Surrogate-model predictions

Within ML-HSE06 hybrid DFT, the chlorine-manganese pair (Cl(O)–Mn(Zr)) in monoclinic O₂Zr (P2₁/c) (remark: shallow levels aren't counted) is found to have a transition level above valence band (+1/0) of 1.61 eV. Within estimated HSE06 hybrid DFT, the copper-vacancy pair (Cu(Si)–V(O)) in alpha-quartz O₂Si (remark: shallow levels aren't counted) is found to have a transition level above valence band (-1/-2) of 5.23 eV. Within ML-estimated HSE06 hybrid DFT, the carbon-copper pair (C(O)–Cuᵢ) in ferroelectric orthorhombic HfO₂ (remark: shallow levels aren't counted) is found to have a transition level above valence band (+1/0) of 2.79 eV. The germanium-platinum pair (Ge(Si)–Pt(Si)) in Si-I was studied in ML-HSE06 hybrid DFT (remark: shallow levels aren't counted), where its transition level above valence band (+2/+1) equals 0.01 eV.